Surrogate-model predictions

Si, O_{Si}–Ge_{Si} center; surrogate hybrid DFT (HSE06); Eb for (Ge_{Si}–O_{Si})^+2 formed from Ge_{Si}^0 + O_{Si}^+2 (positive if bound): 0.25 eV
baddeleyite-type HfO2, O_{i}–In_{Hf} center; ML-predicted hybrid DFT (HSE06); Eb for neutral defects (positive if bound): 0.9 eV
quartz (SiO2) (space group P3_221), Lu_{Si}–Hf_{Si} center; estimated hybrid DFT (HSE06); Eb for (Hf_{Si}–Lu_{Si})^-1 formed from Hf_{Si}^0 + Lu_{Si}^-1 (positive if bound): -0.15 eV
tetragonal SrTiO3 (space group I4/mcm), Si_{Sr}–Al_{Ti} center; ML-estimated hybrid DFT (HSE06); Eb for neutral defects (positive if bound): 2.71 eV